compound & symmetry & method & result \\
\hline
(111)-oriented InSc3 surface & #221 & ML-r2SCAN & adsorption energy of CO by r2SCAN -3.05 eV \\
Y4Sn5Se9 & C2 & ML-HSE06 & predicted band gap 0.28 eV \\